crystal	symmetry	functional	E<sub>coh</sub> [eV atom⁻¹]
CuPb<sub>5</sub>Te<sub>6</sub>	No. 12	ML-r²SCAN+rVV10	3.14